Predictions of a model fitted to DFT for known or invented materials (not simulated directly).

- MnHf3Be4Ge3Al (P-6m2): ML-DFT-PBEsol room-temperature resistivity 45.2 μΩ cm
- IrSr12O11 (Immm): ML-DFT-r2SCAN room-temperature resistivity 88 μΩ cm
- CrBa2SbO6 (C2/m), neutral chromium vacancy (V_Cr), Cr-rich: ML-r2SCAN+U E_form 7.90 eV
- LiGa2InS5 (Pmn21), Ho on In's site: ML-r2SCAN with HSE06 band edges (remark: further charges may be stable; 4f levels left out) (0/+) defect level above the top of the valence band 0.35 eV
- Sr3Be2Ge2Sb2P4 (P2/c): ML-r2SCAN+rVV10 hole effective mass 0.33 mₑ
- PtCu6O8 (P-1), neutral oxygen vacancy (V_O), O-rich: ML-r2SCANh E_form 2.19 eV
- SeMo2O4 (Fd-3m): ML-r2SCAN+U (remark: without LO-TO splitting) maximum zone-center phonon frequency (no LO-TO splitting) 687 cm⁻¹
- Ti2Al2BiLuSr2O12 (P1): ML-DFT-HSE06 estimated E_gap 4.22 eV